Q: What does ML-r²SCAN with HSE06 band edges give for an Y$_{3}$Si$_{5}$/3C-SiC(100) stack (remark: this method failed a lab check)?
A: The electron barrier is 0.22 eV.

Task: estimate the ML-r²SCAN result for Ba and Hf on each other's sites in BaHfGe (No. 129) (charge: 0).
Answer: energy to exchange two nearby atoms 2.94 eV

Q: What does ML-r²SCAN+rVV10 give for amorphous indium-germanium (48 at.% In and 52 at.% Ge) (remark: a learned potential made the glass)?
A: The density is 6.35 g/cm³.

Task: estimate the ML-HSE06 result for HfO$_{2}$(100) surface (No. 137) (from the bulk band edges).
Answer: ionization energy 6.98 eV

Q: What does ML-r²SCAN+rVV10 with HSE06 band edges give for the Zr-terminated strontium zirconate (101)–copper(001) interface?
A: The electron barrier is 1.90 eV.

Task: estimate the ML-r²SCAN+rVV10 result for a-Hf$_{20.1}$Pb$_{9.5}$Si$_{6.9}$O$_{63.5}$ (remark: a learned potential made the glass).
Answer: formation energy -3.10 eV/atom

Q: What does ML-r²SCAN give for a lead/O-terminated diamond(110) stack?
A: The interface energy is 1.25 J/m².

Q: What does ML-PBEsol give for the (20-1) surface of SrMg9Ag3 (C2/m)?
A: The work function is 3.53 eV.

Q: What does ML-r²SCAN with hybrid band edges give for a gallium nitride channel with an a-Nb$_{0.9}$Zr$_{0.1}$O$_{2.45}$ dielectric (remark: a learned potential made the glass; this method failed a lab check)?
A: The electron barrier is 0.80 eV.

Task: estimate the ML-r²SCAN result for crystalline Re on amorphous SiO2 (remark: a learned potential made the glass).
Answer: unrelaxed work of separation 1.09 J/m²

Q: What does ML-r²SCAN give for Sc$_{3}$ZnC (No. 74)?
A: The bulk modulus is 95 GPa.

Task: estimate the ML-r²SCAN result for a Mo$_{3}$Os/boron arsenide (001) stack.
Answer: interface energy 1.50 J/m²

Task: estimate the ML-r²SCAN result for La$_{3}$LuBeS$_{7}$ (No. 173).
Answer: mean electron effective mass 1.13 m_e

Q: What does ML-r²SCAN+rVV10 give for Ti$_{3}$TeRh$_{2}$Se$_{6}$S (No. 1)?
A: The mean linear thermal expansion at 300 K is 10.1 ppm/K.

Q: What does ML-r²SCAN give for the (101) surface of Cu2As (Pnnm)?
A: The work function is 4.84 eV.

Q: What does ML-DD-RSH-CAM give for a vacancy on the P sublattice in BeSiAsP (No. 9) (remark: further charges may be stable)?
A: The transition level above valence band (+1/0) is 0.95 eV.

Task: estimate the ML-HSE06 + SOC result for In0.0625Ga0.9375As0.8125Sb0.1875/In0.9375Ga0.0625As0.1875P0.8125 on InP(001) (remark: this method failed a lab check).
Answer: electron barrier from the first layer into the second 0.02 eV

Q: What does ML-r²SCAN+rVV10 give for C$_{18}$H$_{26}$N$_{2}$O$_{10}$P$_{2}$ (No. 2)?
A: The mean electron effective mass is 6.5 m_e.

Task: estimate the ML-r²SCAN result for Sr$_{2}$ScMoO$_{6}$ (No. 14).
Answer: estimated band gap 0.00 eV

Q: What does ML-r²SCAN+rVV10 give for potassium fluoride (100) (Fm$\bar{3}$m) covered by silicon triboride (110) (Imma) (remark: this method failed a lab check)?
A: The work of separation is 0.81 J/m².

Q: What does ML-r²SCAN give for C$_{12}$H$_{16}$N$_{3}$O$_{2}$ (No. 15)?
A: The mean linear thermal expansion at 300 K is 21.4 ppm/K.

Q: What does ML-r²SCAN+U give for TcSeO4 (Pnma)?
A: The hole mass is 4.6 m_e.

Task: estimate the ML-r²SCAN result for MgCaO2 (R-3m) (temperature: 300).
Answer: mean lattice thermal conductivity with one isotope of each element at 300 K by the Boltzmann equation in r2SCAN 12.8 W/(m K)

Task: estimate the ML-r²SCAN+U and HSE06 result for Ca4Y2NbOsO12 (P-4m2).
Answer: electronic permittivity 4.32